Estimated by a model fitted to DFT

[surrogate r²SCAN+rVV10] YRh2(110) on a Pd4Se(100) substrate: ideal work of separation (W_sep) = 3.93 J/m2
[surrogate r²SCAN+rVV10] TaSi2(10-11) on a Ru(0001) substrate: ideal work of separation (W_sep) = 4.57 J/m2
[surrogate r²SCAN+rVV10] TiB2(0001) on a TaGe2(10-11) substrate: ideal work of separation (W_sep) = 4.31 J/m2
[surrogate r²SCAN+rVV10] Fm-3m YH2(111) on Pmmn CuTe(001): ideal work of separation (W_sep) = 1.05 J/m2
[surrogate r²SCAN+rVV10] Al3Sc(111) on a Si2N2O(010) substrate (remark: this method failed its lab check): separation work = 2.08 J/m2
[surrogate r²SCAN+rVV10] Al(110) on a Mg(10-10) substrate: ideal work of separation (W_sep) = 1.35 J/m2
[surrogate r²SCAN+rVV10] Ti2O(0001) on a Si(110) substrate (remark: this method failed a lab check: work of separation): ideal work of separation (W_sep) = 3.98 J/m2
[surrogate r²SCAN+rVV10] Nb21S8(100) on a NaF(100) substrate (remark: this method failed a lab check: work of separation): ideal work of separation (W_sep) = 0.67 J/m2
[surrogate r²SCAN+rVV10] Zr(10-10) on a Sb(0001) substrate: ideal work of separation (W_sep) = 2.33 J/m2
[surrogate r²SCAN+rVV10] Th(111) on a Mn2Au(110) substrate: ideal work of separation (W_sep) = 2.62 J/m2
[surrogate r²SCAN+rVV10] IrGe(001) on a Rb2S5(001) substrate (remark: this method failed a lab check: work of separation): ideal work of separation (W_sep) = 0.93 J/m2
[surrogate r²SCAN+rVV10] TaSi2(10-10) on an InBr(010) substrate (remark: this method failed a lab check: work of separation): ideal work of separation (W_sep) = 1.36 J/m2
[surrogate r²SCAN+rVV10] Pt(001) on a baddeleyite-type ZrO2(111) substrate (remark: this method failed a lab check: a work of adhesion's change between two substrates): separation work = 1.34 J/m2
[surrogate r²SCAN+rVV10] ZrSiO4(100) on a Na2O(111) substrate: ideal work of separation (W_sep) = 0.5 J/m2
[surrogate r²SCAN+rVV10] VB2(10-12) on a Pt2Ge(10-11) substrate: ideal work of separation (W_sep) = 3.86 J/m2
[surrogate r²SCAN+rVV10] Mg3Sb2(0001) on an AlInP2(100) [zincblende (110)] substrate: ideal work of separation (W_sep) = 1 J/m2
[surrogate r²SCAN+rVV10] Ru(0001) on a Mg3Sb2(0001) substrate (remark: this method failed a lab check: work of separation): ideal work of separation (W_sep) = 2.02 J/m2
[surrogate r²SCAN+rVV10] BiOI(001) on a Pb2OClF(010) substrate: ideal work of separation (W_sep) = 0.23 J/m2
[surrogate r²SCAN+rVV10] Sn(110) on a BiOI(001) substrate (remark: this method failed a lab check: work of separation): ideal work of separation (W_sep) = 0.33 J/m2
[surrogate r²SCAN+rVV10] Fm-3m Cu(110) on P42/mmc PtS(101) (remark: this method failed a lab check: work of separation): ideal work of separation (W_sep) = 2.11 J/m2
[surrogate r²SCAN+rVV10] RhSi(111) on a La2GeI2(0001) substrate (remark: this method failed a lab check: work of separation): ideal work of separation (W_sep) = 0.67 J/m2
[surrogate r²SCAN+rVV10] NbRu(111) on a CuAu3(110) substrate: ideal work of separation (W_sep) = 3.94 J/m2
[surrogate r²SCAN+rVV10] TbTe(100) on an YH2(111) substrate: ideal work of separation (W_sep) = 0.96 J/m2
[surrogate r²SCAN+rVV10] Fm-3m LiCl(100) on Pbca HfO2(001): ideal work of separation (W_sep) = 0.85 J/m2
[surrogate r²SCAN+rVV10] V2B3(010) on a Zr2InN(0001) substrate: ideal work of separation (W_sep) = 4.58 J/m2
[surrogate r²SCAN+rVV10] NbRh3(100) on a ZrC(100) substrate: ideal work of separation (W_sep) = 3.19 J/m2
[surrogate r²SCAN+rVV10] HfTe2(0001) on a LuRh2(111) substrate: ideal work of separation (W_sep) = 1.48 J/m2
[surrogate r²SCAN+rVV10] YSi(010) on a SrPd5(10-10) substrate: ideal work of separation (W_sep) = 3.71 J/m2
[surrogate r²SCAN+rVV10] Ta2AlC(0001) on a ZnSe(110) substrate (remark: this method failed a lab check: work of separation): ideal work of separation (W_sep) = 2.42 J/m2
[surrogate r²SCAN+rVV10] Rh2P(111) on an YRh2(111) substrate: ideal work of separation (W_sep) = 3.27 J/m2
[surrogate r²SCAN+rVV10] Gd3BiO3(100) on a PbZrO3(100) substrate: ideal work of separation (W_sep) = 1.28 J/m2
[surrogate r²SCAN+rVV10] Ba(110) on a TiSi(210) substrate (remark: this method has passed no lab check, and failed one on pairs that react): separation work = 1.6 J/m2